ML-r²SCAN gives Ag2Au6In (C2/m) a formation energy with SOC of -0.08 eV/atom.

ML-r²SCAN gives Rh15CuFe2In12 (P-6m2) a lowest-energy plasmon of 12.7 eV.